* V(110) on LiYF4(112) (scheelite structure): ML-r2SCAN+rVV10 with HSE06 band edges Schottky barrier height for electrons 3.5 eV
* Pt(111) deposited on zircon-structured ZrSiO4(101): ML-r2SCAN+rVV10 with HSE06 band edges Schottky barrier height for electrons 4.1 eV
* CuPd(110) deposited on fluorite-structured PbF2(110): ML-r2SCAN+rVV10 with HSE06 band edges Schottky barrier height for electrons 2.7 eV
* Nb(110) deposited on rock salt-structured BaO(001): ML-r2SCAN+rVV10 with HSE06 band edges Schottky barrier height for electrons -0.1 eV
* Ag(111) deposited on β-NaFeO2-structured MgSiN2(010): ML-r2SCAN+rVV10 with HSE06 band edges Schottky barrier height for electrons 3.0 eV
* Ir(001) on BN(110) (zinc blende structure): ML-r2SCAN+rVV10 with HSE06 band edges Schottky barrier height for electrons 3.4 eV
* CoAl(110) deposited on spinel-structured MgAl2O4(001): ML-r2SCAN+rVV10 with HSE06 band edges Schottky barrier height for electrons 3.4 eV
* TiN(001) deposited on γ-LiAlO2-structured LiAlO2(100): ML-r2SCAN+rVV10 with HSE06 band edges Schottky barrier height for electrons 1.5 eV
* Ce(001) on ZrO2(210) (polar orthorhombic hafnia structure): ML-r2SCAN+rVV10 with HSE06 band edges Schottky barrier height for electrons 1.0 eV
* Os(0001) deposited on orthorhombic perovskite-structured LaScO3(100): ML-r2SCAN+rVV10 with HSE06 band edges Schottky barrier height for electrons 2.5 eV
* Fe(110) deposited on orthorhombic perovskite-structured SrHfO3(001): ML-r2SCAN+rVV10 with HSE06 band edges Schottky barrier height for electrons 1.6 eV
* Zn(0001) deposited on SiC(110) (zinc blende type): ML-r2SCAN+rVV10 with HSE06 band edges Schottky barrier height for electrons 0.6 eV
* Ru(0001) deposited on andalusite-structured Al2SiO5(001): ML-r2SCAN+rVV10 with HSE06 band edges Schottky barrier height for electrons 3.7 eV
* K(110) on LiCl(110) (rock salt structure): ML-r2SCAN+rVV10 with HSE06 band edges Schottky barrier height for electrons 1.8 eV
* Co(0001) deposited on orthorhombic perovskite-structured LaScO3(010): ML-r2SCAN+rVV10 with HSE06 band edges Schottky barrier height for electrons 3.0 eV
* Sn(100) on NaTaO3(010) (orthorhombic perovskite structure): ML-r2SCAN+rVV10 with HSE06 band edges Schottky barrier height for electrons 0.4 eV
* CuZn(110) deposited on fluorite-structured CdF2(110): ML-r2SCAN+rVV10 with HSE06 band edges Schottky barrier height for electrons 0.5 eV
* Sr(111) deposited on lithium niobate-structured LiTaO3(10−10): ML-r2SCAN+rVV10 with HSE06 band edges Schottky barrier height for electrons 0.4 eV
* CoAl(110) deposited on wurtzite-structured ZnO(10−10): ML-r2SCAN+rVV10 with HSE06 band edges Schottky barrier height for electrons -0.1 eV
* Ta(110) deposited on scheelite-structured CaMoO4(112): ML-r2SCAN+rVV10 with HSE06 band edges Schottky barrier height for electrons 0.6 eV
* Pd(001) deposited on wurtzite-structured BeO(11−20): ML-r2SCAN+rVV10 with HSE06 band edges Schottky barrier height for electrons 5.6 eV
* Ni(001) deposited on lithiophosphate-structured Li3PO4(110): ML-r2SCAN+rVV10 with HSE06 band edges Schottky barrier height for electrons 4.4 eV
* Cd(0001) on Sc2Si2O7(110) (thortveitite structure): ML-r2SCAN+rVV10 with HSE06 band edges Schottky barrier height for electrons 1.6 eV
* CoAl(110) on TiO2(110) (rutile structure): ML-r2SCAN+rVV10 with HSE06 band edges Schottky barrier height for electrons 0.4 eV